Estimates, from a fitted model

Columns: ML-estimated bandgap [eV]; ML-estimated energy of formation [eV per atom]; ML-estimated Debye temperature θ_D [K]; ML-estimated shear modulus [GPa]
Ba3As0.08P1.92S8 = 3.2, -1.5, 244, 18
TaYCa2O6 = 4.7, -3.5, 494, 80
Cs3Nb9Mo4O32 = 2.0, -2.6, 393, 56
Fe1.99Mn0.01BP3O12 = 3.4, -2.3, 531, 47
Bi2Na2SiS6 = 1.8, -0.78, 213, 16
OsReLiO6 = 0.43, -1.6, 376, 55
TiHg2S2Se2 = 1.4, -0.65, 163, 16
NiHg3Se2F4 = 2.2, -1.2, 167, 18
Na4.2Ag1.8AsClO5 = 3.1, -1.5, 296, 19
CoGaS3 = 1.6, -0.72, 301, 29
SrSe0.99O0.01 = 3.9, -2.3, 259, 30
Ho2Sr3P4Se16 = 2.1, -1.1, 198, 16
Ca0.6Zn0.4Y2S4 = 2.8, -2.2, 323, 31
RbSnBi0.95Ga0.05S4 (P21/c) = 1.8, -0.71, 184, 13
Ba8Na5AgO11 = 3.4, -2.3, 284, 30
La5P2S9Cl3 (Pbcm) = 3.1, -1.9, 262, 23